# ML estimates for known or invented materials (not simulated directly)

## Sc3CoC4/3C-SiC(100) interface
ML-r2SCAN with HSE06 band edges results
remark: this method failed a lab check
Schottky barrier to the conduction band: 0.3 eV

## Pm-3m LaMg(100) on I-42d CuInTe2(110)
ML-r2SCAN+rVV10 results
remark: this method failed a lab check
work of separation: 2.1 J m-2

## Hf12Ga9Fe3Mo8 (P31m)
ML-r2SCAN meta-GGA results
estimated band-gap energy: 0.0 eV

## IrGa/GaN(10-10) interface
ML-r2SCAN with HSE06 band edges results
remark: this method failed a lab check
Schottky barrier to the conduction band: 1.1 eV

## BaGe2 (P4332, no. 212)
ML-GW (G0W0 from HSE06) results
estimated band-gap energy: 0.5 eV

## GaAs–Al0.875Ga0.125As0.4375P0.5625 heterointerface on In0.375Ga0.625As(001)
ML-HSE06 + spin-orbit coupling results
remark: this method failed a lab check
conduction band offset of Al0.875Ga0.125As0.4375P0.5625 with respect to GaAs: 0.1 eV

## amorphous germanium-silicon-arsenic-selenium-sulfur (11 at.% Ge, 9 at.% Si, 37 at.% As, 26 at.% Se and 17 at.% S)
an ML model of a learned potential results
mass per unit volume: 3.7 g/cm³

## amorphous germanium-silicon-selenium (43 at.% Ge, 10 at.% Si and 47 at.% Se)
ML-r2SCAN+rVV10 results
remark: a learned potential made the glass
ΔE_form: -0.1 eV per atom

## Hf2FeAs (R3m, no. 160)
ML-r2SCAN meta-GGA results
Drude plasma frequency: 2.3 eV

## amorphous Sr27.8Al15B2.7O54.4
ML-r2SCAN+rVV10 results
remark: a learned potential made the glass
ΔE_form: -3.2 eV per atom

## MnIr(101) on top of GeSe(100)
ML-r2SCAN+rVV10 results
remark: this method failed a lab check
work of separation: 1.8 J m-2

## CaAg/N-terminated diamond(100) interface
ML-r2SCAN with HSE06 band edges results
remark: this method failed a lab check
Schottky barrier to the conduction band: 3.4 eV

## NpO(NO4) (C2/c)
ML-r2SCAN meta-GGA results
effective mass of electrons: 10 m0

## amorphous gallium-tellurium (33 at.% Ga and 67 at.% Te)
ML-r2SCAN+rVV10 results
remark: a learned potential made the glass
ΔE_form: -0.2 eV per atom

## VMoO5(OH) (P-1, no. 2), neutral vacant O site (Va_O), oxygen-rich environment
ML-r2SCAN meta-GGA results
formation enthalpy: 2.1 eV

## KTaO3–LaScO3 heterointerface on SrTiO3(001)
an ML model of a dielectric-dependent hybrid + spin-orbit coupling results
remark: this method failed a lab check
valence band offset of KTaO3 with respect to LaScO3: -0.3 eV

## TbSc3O6 (Ibam, no. 72)
ML-r2SCAN, quasi-harmonic to first order results
r²SCAN orientation-averaged coefficient of linear thermal expansion at 300 K: 8 10⁻⁶/K

## B2AsP (P-4m2, no. 115), P-on-B antisite (P_B)
ML-HSE06 hybrid DFT results
remark: further charges may be stable
transition level ε(0/1+) measured from the VBM: 1.3 eV

## Pt3Tc on amorphous Al2O3
ML-r2SCAN meta-GGA results
remark: a learned potential made the glass; this method failed a lab check
eWF: 5.1 eV

## BaCa5Te6 (C2/m, no. 12), substitutional Gd impurity at the Ca site (Gd_Ca)
ML-HSE06 hybrid DFT results
remark: further charges may be stable; 4f levels left out
transition level ε(0/1+) measured from the VBM: 2.3 eV

## amorphous gallium-antimony-sulfur (23 at.% Ga, 11 at.% Sb and 66 at.% S)
an ML model of a learned potential results
mass per unit volume: 3.4 g/cm³

## Sr2BiSnS5 (Cmc21, no. 36)
ML-r2SCAN+rVV10 results
Drude plasma frequency: 2.2 eV

## YNbO4 (I41/a, no. 88)
ML-r2SCAN meta-GGA results
heat of formation: -3.5 eV per atom

## Sc3Ni3Zn (Cmcm, no. 63), paired Sc-on-Ni and Ni-on-Sc antisites, charge: 0
ML-r2SCAN meta-GGA results
E_f (close antisite pair): 2.0 eV

## CuAu(101) on BaWO4(001) (scheelite type)
ML-r2SCAN+rVV10 results
remark: this method failed a lab check
work of separation: 0.5 J m-2

## Zn2Si2AsP3 (C2)
ML-HSEsol results
remark: without LO-TO splitting
ω_max(Γ): 495 cm⁻¹

## interface between crystalline YNbC2 and ZrO2
ML-r2SCAN meta-GGA results
remark: a learned potential made the glass; this method failed a lab check
eWF: 3.8 eV

## Sr4Te2SeS (P2/m, no. 10)
ML-r2SCAN and r2SCAN+rVV10 results
ε∞: 5.0

## Ti4Mn7Zn7Po14Te5 (P-1, no. 2)
ML-r2SCAN and r2SCAN+rVV10 results
ε∞: 11

## Li2W2O7 (P-1)
ML-r2SCAN meta-GGA results
ε∞: 3.5

## Si2MoO6 (C2/c, no. 15), (110) surface plane, from the bulk band edges
ML-HSE06 hybrid DFT results
ionization energy: 6.0 eV

## CdGeAs2 (I-42d), Cd and Ge on each other's sites, charge: 0
ML-r2SCAN meta-GGA results
E_f (close antisite pair): 1.3 eV